These calculated values have been blurred a little, so none is exact.

The table lists the approximate r2SCAN+rVV10 with HSE06 band edges hole barrier from the lower sheet into the upper for CdCl2 on PtTeSe (remark: this method failed a lab check: barrier for holes) as about 3.30 eV.
This section concerns Cl on C's site next to a vacancy of C in 4H-SiC (P63mc) (remark: Cl_C–v_C(0) has rearranged away from the named sites), whose binding energy (positive if they attract) (Cl_C(0) + v_C(0) → Cl_C–v_C(0)) in approximate HSE06 is about 3.24 eV.
Approximate HSE06 puts the binding energy (positive if they attract) (Fermi level at the valence band's top) for N on O's site next to a vacancy of Cu in Cu2O (Pn-3m) (remark: the host may rearrange around v_Cu(0)) at 0.37 eV.
The approximate r2SCAN prediction for the segregation energy (from the interior of GaAs) of interstitial H at the AlAs/GaAs(001) interface (1.56×10¹⁴ per cm²) (remark: a nearly equal site gives another shift) is about -0.10 eV.
When N migration by the vacancy mechanism in TiO2 (I41/amd, anatase, on O's site, paired with a vacancy of O, charge +1) (remark: The lowest form's or the saddle's largest moves, in the smaller cell and then in HSE06, add up to over 0.8 Å, so HSE06's value is less sure) is treated with approximate r2SCAN, the top of the highest hop in which the guest moves is 0.98 eV.
For reference, the approximate r2SCAN migration barrier (in all three dimensions) for oxygen-vacancy-assisted migration of oxygen-site sulfur in rutile germanium dioxide (q = 0) is 4.2 eV.
For a calcium sulfide (100)/magnesium fluoride (100) junction, the valence offset (film less substrate) expected from approximate r2SCAN+rVV10 with HSE06 band edges is about 5.65 eV.
Based on approximate r2SCAN+rVV10 with HSE06 band edges, the hole barrier for calcium (100)/CuPN2 (101) (remark: this method failed a lab check: a barrier's change between two metals on one substrate) is estimated at 1.45 eV.
The work of separation that approximate r2SCAN+rVV10 assigns to I4/m Ti5Se4(110) on Pm-3n Mo3Ge(100) is about 2.04 J/m².
For reference, the approximate HSE06 segregation energy (from the interior of In0.5Al0.5As) for the Te-for-As or Te-for-P substitution at the heterointerface of In0.5Al0.5As on (001)-oriented InP (1.43×10¹⁴ per cm²) is about -0.1 eV.
Note that the approximate r2SCAN+rVV10 with HSE06 band edges valence offset (film less substrate) for a tetragonal zirconia (100)/indium tantalate (110) junction is about 0.02 eV.
The approximate HSE06 functional places the migration barrier (in all three dimensions) for N migration by the interstitial mechanism in BeO (P63mc, wurtzite, charge -1) at 1.59 eV.
This section concerns Bi_As at the In0.5Al0.5As/In0.5Ga0.5As(001) interface (0.72×10¹⁴ per cm²), whose segregation energy (from the interior of In0.5Al0.5As) in approximate r2SCAN is -0.2 eV.
The approximate HSE06 binding energy (positive if they attract) (between neutral defects) for Si on Ga's site next to Sn on Ga's site in InGaZnO4 (P2/m, an ordered alloy) is about -0.12 eV.
The approximate r2SCAN value of the shift of the band offsets (Ge less Si0.25Ge0.75) for O as an interstitial at the interface of Ge on Si0.25Ge0.75(001) (1.59×10¹⁴ per cm²) (remark: the alloy is an ordered stand-in) is 0.0 eV.
The entry for silicon on the hafnium site in zircon-type hafnium silicate records the approximate HSE06 transition level below conduction band (+1/0) as 6.37 eV.
Approximate r2SCAN puts the lowest energy found relative to the nearest pair (charge +3, 4.9 Å apart) for F on O's site next to a vacancy of O in tetragonal SrTiO3 (I4/mcm) (remark: sensitive to the host's soft mode; the perfect host can distort, which the reference lacks) at about 0.04 eV.
The approximate r2SCAN prediction for the activation energy of diffusion of molybdenum-vacancy-assisted migration of molybdenum-site platinum in bcc molybdenum is 4.41 eV.
